Machine-learning estimates, not calculations

surrogate HSE06 predicts that a tellurium-for-silicon substitution complexed with a vacant silicon site in 4H-SiC has a binding energy (positive if they attract) (Te_Si(+2) + v_Si(0) → Te_Si–v_Si(+2)) of 0.45 eV.
ML-estimated HSE06 predicts that Lu on Mo's site next to Ti on Mo's site in 2H-MoS2 in P63/mmc (remark: shallow levels aren't counted) has a transition level above valence band (-2/-3) of 1.19 eV.
estimated HSE06 predicts that a lithium-for-hafnium substitution complexed with a strontium-for-hafnium substitution in polar orthorhombic HfO2 in #29 (remark: shallow levels aren't counted) has a transition level above valence band (-2/-3) of 1.69 eV.
ML-predicted HSE06 gives an arsenic-for-germanium substitution complexed with a tin-for-germanium substitution in rutile GeO2 in #136 (remark: shallow levels aren't counted) a transition level above valence band (+1/-1) of 3.62 eV.
ML-estimated HSE06 gives a silver-for-hafnium substitution complexed with a germanium-for-hafnium substitution in HfZrO4 in #7 (an ordered alloy) a binding energy (positive if they attract) (Fermi level at mid-gap) of 0.42 eV.
ML-predicted HSE06 gives interstitial cobalt (Co_i) diffusion in monoclinic ZrO2 (charge state +3) a migration barrier of 3.37 eV.
ML-estimated r2SCAN gives interstitial iron (Fe_i) diffusion in AlN (charge state +1) a migration barrier of 1.2 eV.
surrogate HSE06 gives Bi on Ge's site next to a vacancy of Ge in diamond-cubic Ge in Fd-3m a binding energy (positive if they attract) (Bi_Ge(+1) + v_Ge(-3) → Bi_Ge–v_Ge(-2)) of 1.64 eV.
surrogate HSE06 gives Ge on Ga's site next to Se on O's site in β-Ga2O3 in C2/m a binding energy (positive if they attract) (between neutral defects) of -0.07 eV.
ML-predicted HSE06 predicts that a substitutional cobalt impurity complexed with a substitutional indium impurity in Si has a binding energy (positive if they attract) (between neutral defects) of 1.08 eV.
ML-estimated HSE06 predicts that a scandium-for-indium substitution complexed with an interstitial fluorine atom in c-In2O3 has a binding energy (positive if they attract) (Sc_In(0) + F_i(0) → Sc_In–F_i(0)) of 0.42 eV.
ML-predicted HSE06 gives a carbon-for-oxygen substitution complexed with a phosphorus-for-oxygen substitution in ZnO a binding energy (positive if they attract) (C_O(+3) + P_O(+1) → C_O–P_O(+4)) of 2.24 eV.
ML-HSE06 gives an aluminum-for-indium substitution complexed with a chlorine-for-phosphorus substitution in InP (remark: shallow levels aren't counted) a transition level above valence band (+2/+1) of 1.07 eV.
ML-r2SCAN predicts that Co migration by the interstitial mechanism in GaP in F-43m (zinc-blende, charge +2) has a migration barrier of 0.72 eV.
estimated HSE06 predicts that C on O's site next to a vacancy of Mg in MgO in Fm-3m (remark: shallow levels aren't counted) has a transition level above valence band (+2/+1) of 2.25 eV.
surrogate HSE06 predicts that a substitutional magnesium impurity complexed with a substitutional zirconium impurity in cubic diamond (C) (remark: shallow levels aren't counted) has a transition level below conduction band (-1/-2) of 0.28 eV.
ML-HSE06 gives interstitial F next to interstitial Li in α-SnO in P4/nmm a binding energy (positive if they attract) (between neutral defects) of 1.11 eV.
ML-predicted HSE06 predicts that Be on Zr's site next to Ga on O's site in ZrSiO4 in I41/amd has a binding energy (positive if they attract) (Fermi level at the valence band's top) of 2.93 eV.
ML-predicted r2SCAN predicts that Va_O-mediated Si_O diffusion in tetragonal SrTiO3 (charge state 0) has a migration barrier of 1.67 eV.
ML-predicted HSE06 predicts that Na on Ga's site next to Sn on Ga's site in wurtzite GaN in P63mc (remark: shallow levels aren't counted) has a transition level above valence band (+1/0) of 0.26 eV.
ML-estimated HSE06 gives B on Ga's site next to Ge on Ga's site in zinc-blende GaAs in F-43m a binding energy (positive if they attract) (Fermi level at the valence band's top) of -0.03 eV.
ML-estimated r2SCAN gives Ba migration by the interstitial mechanism in SiGe in F-43m (ordered zinc-blende, charge +2) a migration barrier of 1.54 eV.
ML-r2SCAN predicts that interstitial titanium (Ti_i) diffusion in bulk 2H-WSe2 (charge state +1) has a migration barrier of 1.6 eV.
ML-HSE06 predicts that a calcium-for-silicon substitution complexed with a sodium-for-silicon substitution in alpha-quartz SiO2 in #154 has a binding energy (positive if they attract) (Ca_Si(-1) + Na_Si(-1) → Ca_Si–Na_Si(-2)) of 2.08 eV.